1. calcium vanadium tin oxide (CaVSn₅O₁₁) (Pmn2₁): ML-r2SCAN+U+rVV10 predicted E_g^dir 1.00 eV
2. Te₂(HF₂)₂F (P-1): ML-HSE predicted E_g^dir 2.37 eV
3. CsLi₁₇Tc₂SeO₁₆ (C2/c): ML-r²SCAN predicted E_g^dir 0.80 eV
4. silver manganese gallium sulfide (AgMn₂GaS₄) (Pmn2₁): ML-r²SCAN predicted E_g^dir 2.11 eV
5. rubidium copper chromium bromide (RbCuCrBr₆) (P312): ML-HSE predicted E_g^dir 1.83 eV
6. rubidium rhodium fluoride (Rb₂RhF₆) (I4/mmm): ML-r²SCAN predicted E_g^dir 0.48 eV
7. SrHg3Ti4Se12 (R-3): ML-HSE predicted E_g^dir 1.05 eV
8. strontium palladium oxide (SrPdO₃) (Cmcm): ML-r²SCAN predicted E_g^dir 1.02 eV
9. gadolinium copper lead oxide (Gd₁₀Cu₂PbO₁₉) (P4₁2₁2): ML-r²SCAN predicted E_g^dir 1.31 eV
10. SrMn(VO4)2 (P-3): ML-r2SCAN+U predicted E_g^dir 2.49 eV
11. Mn₂(CdO₄)₃ (R-3): ML-HSE predicted E_g^dir 2.11 eV
12. cesium strontium protactinium oxide (Cs₃Sr₂PaO₆) (C2/m): ML-r²SCAN predicted E_g^dir 3.29 eV
13. MgSb2Ca4 (R-3m): ML-HSE06+D3 predicted E_g^dir 0.98 eV
14. ordered SrMg₂Te₀.₇₅Se₂.₂₅ (P2₁/m): ML-HSEsol predicted E_g^dir 2.60 eV
15. ordered Sn₀.₁₂₅Ge₀.₅Si₀.₃₇₅ (I-42m): ML-HSE predicted E_g^dir 1.18 eV
16. Y2InO4F (P63): ML-r²SCAN predicted E_g^dir 3.65 eV
17. Cu2CaO4 (P2/c): ML-r2SCAN+U predicted E_g^dir 1.05 eV
18. thulium gallium fluoride (TmGaF₆) (P1): ML-r²SCAN (remark: 4f levels left out) predicted E_g^dir 7.32 eV
19. Sr2AuCl6 (P21/c): ML-HSE predicted E_g^dir 1.96 eV
20. SrMgPH (R-3m): ML-r²SCAN predicted E_g^dir 2.76 eV
21. cobalt tin tantalum oxide (CoSnTa₂O₈) (Cmmm): ML-r2SCAN+U predicted E_g^dir 2.78 eV
22. Nb₂SiTeO₉ (C2): ML-r²SCAN predicted E_g^dir 3.45 eV
23. SiHCl₂ (R3m): ML-HSE predicted E_g^dir 5.35 eV
24. Ag₂TiGeSe₂S₂ (Fmm2): ML-r²SCAN predicted E_g^dir 0.68 eV